Output of a DFT surrogate for possibly hypothetical materials (not calculations):

Crystal  Space group  System  Functional  Result
BaPdNi  P21/c  (100) surface  ML-r2SCAN  tensile surface stress averaged over directions 0.92 N/m
Ta4Ru5Zn  P4/mmm  -  ML-r2SCAN  permittivity at 633 nm (ε1) 14.2
Y4HfMg5 intermetallic  P4/mmm  -  ML-r2SCAN  hydrostatic bulk modulus 48 GPa
Rb3Sb3O12B2  I222  -  ML-r2SCAN  largest shear thickness coupling k2 0.2 %